Approximate values from a learned model for real and hypothetical materials:

Task: estimate the ML-r2SCAN+rVV10 result for amorphous Si46Zn38Sc16 oxide (remark: a learned potential made the glass).
Answer: average coordination number of the cations 4.3

Task: estimate the ML-r2SCAN+rVV10 result for amorphous Nb42Al30Hf23Ge5 oxide (remark: a learned potential made the glass).
Answer: average coordination number of the cations 5.5

Task: estimate the ML-r2SCAN+rVV10 result for amorphous AlBSiOxNy (Al:B:Si = 36:33:31, O:N = 43:57) (remark: a learned potential made the glass).
Answer: average coordination number of the cations 3.8

Q: What does ML-r2SCAN+rVV10 give for amorphous Ba64Ga21Al15 oxide (remark: a learned potential made the glass)?
A: The average coordination number of the cations is 5.5.

Q: What does ML-r2SCAN+rVV10 give for amorphous Nb46Si28Hf26 oxide (remark: a learned potential made the glass)?
A: The average coordination number of the cations is 5.2.

Task: estimate the ML-r2SCAN+rVV10 result for amorphous B71Hf20La9 oxide (remark: a learned potential made the glass).
Answer: average coordination number of the cations 4.2

Task: estimate the ML-r2SCAN+rVV10 result for amorphous Ca0.53Ga0.2Si0.13Al0.14O1.3 (remark: a learned potential made the glass).
Answer: average coordination number of the cations 5.1

Task: estimate the ML-r2SCAN+rVV10 result for amorphous Ta0.52Nb0.48O2.5 (remark: a learned potential made the glass).
Answer: average coordination number of the cations 5.6